Surrogate-model predictions

ML-predicted HSE06 gives a C interstitial defect neighboring a Mg-on-Al substitution (C(i)–Mg(Al)) in α-alumina (remark: shallow levels aren't counted) a (+1/+3) thermodynamic transition level above the valence band edge of 2.66 eV.
ML-HSE06 gives In on a lattice site neighboring Ge on a lattice site (In(C)–Ge(C)) in diamond (carbon) a pairing energy for Ge(C)× + In(C)′ → (Ge(C)–In(C))′ (positive if bound) of -2.79 eV.
estimated HSE06 predicts that a Cl interstitial defect neighboring a N-on-O substitution (Cl(i)–N(O)) in c-indium oxide has a pairing energy for N(O)′ + Cl(i)• → (N(O)–Cl(i))× (positive if bound) of 0.95 eV.
surrogate HSE06 predicts that vacancy-mediated Ta diffusion on the Ga sublattice in gallium nitride (q = -1) has a migration barrier of 2.65 eV.